compound & space group & method & m$_h$ [m0] \\
\hline
Ra$_3$(CO$_3$)Cl$_4$ & Pnma & ML-r2SCAN meta-GGA & 6.8 \\
Al$_3$In$_2$RhF$_{13}$ & P4/nbm & ML-r2SCAN meta-GGA & 7.4 \\
ordered Cd$_{0.5}$Zn$_{0.5}$O$_2$C$_2$N$_2$ & P$\bar{1}$ & ML-r2SCAN meta-GGA & 8.3 \\
NiSe$_2$O$_5$ & C2/c & ML-r²SCAN+U+rVV10 & 3.6 \\